Predictions of a model fitted to DFT (not first-principles results)

Calculations on Nb$_7$CuSi$_7$GeRu$_4$ (P-3c1) with ML-r2SCAN yield a bulk elastic modulus of 216 GPa. Calculations on Cd$_4$Ta$_2$O$_9$ (P-3c1) with ML-r2SCAN yield a predicted E$_{gap}$ of 2.83 eV. Calculations on Ni$_2$InAu$_2$ (Immm) with ML-r2SCAN yield a rigidity modulus of 33.6 GPa. With ML-r2SCAN, we obtain for Ni$_2$OBr$_2$ (I4$_1$/amd) a total (electronic + ionic) dielectric constant of 8.5. Calculations on BaNi$_5$Pd$_6$ (Fm-3m) with ML-r2SCAN yield a bulk elastic modulus of 127 GPa. Calculations on glassy Si$_{0.67}$Y$_{0.27}$Al$_{0.06}$O$_{1.404}$N$_{0.288}$ with ML-r2SCAN (remark: a learned potential made the glass) yield a predicted band gap E$_g$ including band-tail states of 3.88 eV. With an ML model of the study of a defect (r2SCAN, against HSE06's band edges), we obtain for a bismuth-for-selenium substitution in gallium sesquiselenide (Cc) (remark: further charges may be stable) a ΔH$_f$ of the defect at E$_F$ = E$_{VBM}$ + E$_g$/2 in its most favorable growth limit of 1.34 eV. With ML-r2SCAN with HSE06's shift, we obtain for amorphous Si54B36Ca10 oxide (remark: a learned potential made the glass; this method failed a lab check) a predicted Tauc gap energy E$_T$ of 7.37 eV. With ML-r2SCAN, we obtain for SrZn$_2$AgF$_8$ (P-1) a m$_e$* of 19.6 m_e. Calculations on a palladium-for-gallium substitution in Ag$_2$GaAlSe$_4$ (I-4) with ML-r2SCAN+rVV10 with HSE06 band edges (remark: further charges may be stable) yield a (0/1-) CTL above the VBM of 1.00 eV. With ML-HSE06, we obtain for a (100)-oriented surface of thallic fluoride (Pnma) (from the bulk band edges) a VBM depth below vacuum of 11.29 eV. With ML-r2SCAN, we obtain for cubic Ho-Ni-Cd compound HoNi4Cd (No. 216) a rigidity modulus of 69 GPa. With ML-r2SCAN, we obtain for a (121)-oriented surface of Ca$_3$Mg$_4$Zn$_4$ (Immm) a surface energy γ of 0.75 J/m^2. With an ML model of a dielectric-dependent hybrid + SOC, we obtain for the Ba$_{0.5}$Pb$_{0.5}$Zr$_{0.5}$Ge$_{0.5}$O$_3$/Na$_{0.5}$K$_{0.5}$NbO$_3$ interface on a (001) BiScO$_3$ substrate (remark: this method failed a lab check) a ΔE$_v$ (first layer relative to the second layer) of 0.33 eV. With ML-r2SCAN, we obtain for NbPt2 on Ga2AsSb(110) an interfacial energy σ of 0.69 J/m^2. With ML-r2SCAN+rVV10, averaged at 300 K, we obtain for Al6Zn3Fe2C12 (C2/c) an average hole effective mass of 1.43 m_e. Calculations on glassy 29.9Al$_2$O$_3$·46.8SiO$_2$·23.4TiO$_2$ with ML-r2SCAN (remark: a learned potential made the glass) yield a static dielectric constant ε$_0$ of 7.7. Calculations on calcium tetrafluoroborate (P2$_1$/c) with ML-HSE06 yield a predicted E$_{gap}$ of 10.38 eV. Calculations on a manganese-for-nickel substitution in MgNiH$_4$ (P-1) with an ML model of the study of a defect (r2SCAN, against HSE06's band edges, with one trapped carrier's self-interaction removed) (remark: further charges may be stable) yield a ΔH$_f$ of the defect at E$_F$ = E$_{VBM}$ + E$_g$/2 in its most favorable growth limit of 0.61 eV. Calculations on Pb$_3$Ti$_2$O$_7$ (Imm2) with ML-HSE06 yield an electronic part of the relative permittivity (ε$_{el}$) of 5.94. Calculations on the Cr$_3$S$_4$ bilayer with ML-r2SCAN+rVV10 (remark: this method failed a lab check) yield a work of separation W$_{sep}$ of 0.366 J/m^2. With an ML model of a dielectric-dependent hybrid + SOC, we obtain for the β-AlGa$_{0.5}$In$_{0.5}$O$_3$/β-Ga$_{1.25}$Al$_{0.75}$O$_3$ interface on a (010) β-AlGaO$_3$ substrate (remark: this method failed a lab check) a ΔE$_v$ (first layer relative to the second layer) of 0.01 eV. Calculations on a (001)-oriented surface of LaZn$_2$AlGe (P4/nmm) with ML-r2SCAN yield a vacuum work function of 3.87 eV. Calculations on a (100)-oriented surface of MnFe(TlO$_3$)$_2$ (P-1) (from the bulk band edges) with ML-HSE06 yield a VBM depth below vacuum of 6.56 eV. With ML-HSE06, we obtain for CeLa$_2$Cs$_3$Se$_3$S$_3$ (No. 4) a predicted E$_{gap}$ of 2.87 eV. With ML-r2SCAN+U and HSE06, we obtain for distorted inverse spinel lithium copper vanadate a total (electronic + ionic) dielectric constant of 12.8. With ML-r2SCAN, we obtain for a dilute Ru solute in omega-hafnium metal an enthalpy of solution from the pure element of 0.36 eV. With ML-DD-RSH-CAM, we obtain for a phosphorus vacancy in beryllium diphosphide (C2/c) (remark: further charges may be stable) a (1+/0) CTL above the VBM of 0.63 eV. Calculations on a (2-1-13)-oriented surface of V$_8$Ni (R-3) with ML-r2SCAN yield a vacuum work function of 4.54 eV. With ML-r2SCAN, we obtain for MoSn$_3$As$_6$ (C2/m) a predicted E$_{gap}$ of 0.00 eV. Calculations on a (10-1)-oriented surface of Nd$_3$Pt$_8$Cr$_3$ (C2/m) with ML-r2SCAN yield a vacuum work function of 3.67 eV. Calculations on iridium(001)/rock salt-structured potassium bromide (110) with ML-r2SCAN+rVV10 with HSE06 band edges yield a Schottky barrier Φ$_n$ of 2.47 eV.